Estimated by a model fitted to DFT

| Formula | Space group | System | Method | Remark | Result |
|---|---|---|---|---|---|
| 2H-WS2 | P63/mmc | Ba on W's site next to Ta on W's site | surrogate HSE06 | shallow levels aren't counted | (0/-1) acceptor level above the valence band 0.29 eV |
| C | Fd-3m | Li on C's site next to interstitial O | ML-predicted HSE06 | shallow levels aren't counted | (+2/+1) double donor level above the valence band 0.03 eV |
| alpha-calcium fluoride | - | substitutional Nb on the Ca site adjacent to interstitial Na (Nb_Ca–Naᵢ) | ML-HSE06 | shallow levels aren't counted | (-1/-2) double acceptor level above the valence band 9.29 eV |
| diamond-cubic germanium | - | substitutional Sb adjacent to interstitial N (Sb_Ge–Nᵢ) | ML-HSE06 | shallow levels aren't counted | (+1/0) donor level above the valence band 0.19 eV |